Surrogate-model predictions

Crystal	Method	Remark	Result
cubic CoSi$_{2}$(111) on a hexagonal NbSi$_{2}$(0001) substrate	surrogate r²SCAN+rVV10	-	interface separation energy 3.02 J/m2
hexagonal PtSb(10$\bar{1}$0) on a cubic LaMg(110) substrate	surrogate r²SCAN+rVV10	-	interface separation energy 2.59 J/m2
MoSi2-type TaNi$_{2}$(112) on a C15 YRh$_{2}$(110) substrate	surrogate r²SCAN+rVV10	-	interface separation energy 4.41 J/m2
hexagonal Hf(0001) on a hexagonal MnAs(10$\bar{1}$0) substrate	surrogate r²SCAN+rVV10	-	interface separation energy 3.02 J/m2
F-43m InAs(111)A on R-3c AlF3(0001)	surrogate r²SCAN+rVV10	-	interface separation energy 0.58 J/m2
cubic HfW$_{2}$(100) on a D022 NbGa$_{3}$(001) substrate	surrogate r²SCAN+rVV10	-	interface separation energy 4.88 J/m2
tetragonal MnIr(112) on a cubic RuSi(110) substrate	surrogate r²SCAN+rVV10	this method failed a lab check: work of separation	interface separation energy 4.25 J/m2
rhombohedral Al$_{2}$O$_{3}$(01$\bar{1}$2) on a monoclinic Sr$_{2}$B$_{2}$O$_{5}$(101) substrate	surrogate r²SCAN+rVV10	-	interface separation energy 0.8 J/m2
Ga(010)/Nb-terminated Nb$_{2}$AlC(0001) interface	surrogate r²SCAN+rVV10	this method has passed no lab check, and failed one on pairs that react	work of interfacial separation per unit area 3.92 J/m2
cubic GaAs(100) on a tetragonal Ga$_{2}$AsP(100) [zincblende (110)] substrate	surrogate r²SCAN+rVV10	-	interface separation energy 1.12 J/m2
I4/mcm Nb5Si3(100) on Fm-3m Cu(100)	surrogate r²SCAN+rVV10	-	interface separation energy 3.65 J/m2
orthorhombic MgB$_{4}$(101) on a trigonal CaZn$_{2}$As$_{2}$(10$\bar{1}$1) substrate	surrogate r²SCAN+rVV10	-	interface separation energy 1.37 J/m2
rhombohedral UO$_{2}$F$_{2}$(0001) on a trigonal HfS$_{2}$(0001) substrate	surrogate r²SCAN+rVV10	-	interface separation energy 0.18 J/m2
Pb(001)/N-terminated Ta$_{2}$N($\bar{1}$2$\bar{1}$1) interface	surrogate r²SCAN+rVV10	this method has passed no lab check, and failed one on pairs that react	work of interfacial separation per unit area 1.49 J/m2
tetragonal NbPd$_{3}$(101) on a C49 ZrSi$_{2}$(021) substrate	surrogate r²SCAN+rVV10	-	interface separation energy 3.95 J/m2
cubic YbHg(110) on a tetragonal WSi$_{2}$(101) substrate	surrogate r²SCAN+rVV10	-	interface separation energy 2.42 J/m2